amorphous Si79Ti16Na5 oxide was studied in ML-r2SCAN with HSE06's shift (remark: a learned potential made the glass; this method failed a lab check), where its predicted optical band gap (Tauc) equals 4.92 eV.

MgAl₄N₄(10-11) surface (R-3m, No. 166) was studied in ML-r2SCAN meta-GGA, where its E_surf equals 1.88 J/m².

A neutral O vacancy in Bi3O4At (P4/mmm) (O-rich) was studied in ML-r2SCAN+rVV10, where its ΔE_f equals 3.22 eV.

the InAlAs (In content 25%)/AlGaAs (Al content 6.25%) heterojunction grown on GaAs(110) was studied in ML-HSE06 + spin-orbit coupling (remark: this method failed a lab check), where its conduction band offset ΔE_c (positive if lower in the first layer) equals -0.06 eV.

Within an ML model of the study of adsorption in HSE06 (starting from r2SCAN's structures), LaMgSb₂(111) surface (P4/nmm, No. 129) is found to have an energy of adsorption of CO from the Heyd–Scuseria–Ernzerhof (HSE06) functional of -0.47 eV.

Within ML-r2SCAN+rVV10, glassy Si–Al–O–N (22.8 at.% Si, 15.2 at.% Al, 49 at.% O and 13 at.% N) (remark: a learned potential made the glass) is found to have a mass density of 2.73 g/cm3.

amorphous Sn10Te47S43 was studied in ML-r2SCAN+rVV10 (remark: a learned potential made the glass), where its formation energy equals 0.00 eV atom⁻¹.

Within ML-HSE06 on a learned potential's paths, O vacancy hopping in Zr₃H₁₂C₃N₁₂O₂ (P2₁, No. 4) (ion charge: -2, path: the easiest) is found to have a diffusion energy barrier of 1.45 eV.

the Fm-3m ceria(111)/Pnma Ca₃AsN(100) interface was studied in ML-r2SCAN+rVV10 with HSE06 band edges, where its valence band offset ΔE_v (positive if lower in the substrate) equals -2.92 eV.

NdNiB (P4/nmm, No. 129) was studied in ML-r2SCAN, quasi-harmonic to first order, where its mean linear thermal expansion coefficient at 300 K from r2SCAN equals 9.9 10⁻⁶/K.

a film of ruthenium(0001) on lanthanum hexaboride (111) was studied in ML-r2SCAN+rVV10 (remark: this method failed a lab check), where its interface separation energy equals 3.14 J/m².

Within ML-r2SCAN meta-GGA, CaBe₂Si₂O₇ (Pnma, No. 62) is found to have an effective mass (holes) of 5.2 m0.